Mg2FeRuO6 in R3, rhombohedral
functional: ML-r2SCAN+U
shear modulus: 93 GPa